Surrogate-model predictions

When a calcium–potassium defect pair (Ca_In–K_i) in indium gallium zinc oxide (InGaZnO4) [P2/m] (ordered alloy) is calculated with ML-HSE (remark: shallow levels aren't counted), the transition level ε(+/0) measured from the VBM is 0.15 eV. We ran surrogate HSE on a molybdenum–titanium defect pair (Mo_Zr–Ti_Zr) in m-zirconium oxide (remark: shallow levels aren't counted) and found that its transition level ε(+/0) measured from the VBM is 3.28 eV. We ran surrogate HSE on Ti on Ge's site next to interstitial C in α-quartz GeO2 [P3121] (remark: shallow levels aren't counted) and found that its transition level ε(0/2−) measured from the VBM is 4.94 eV. When a gallium–nitrogen defect pair (Ga_Si–N_i) in 4H-carborundum is calculated with ML-HSE (remark: shallow levels aren't counted), the transition level ε(0/−) measured from the VBM is 1.75 eV.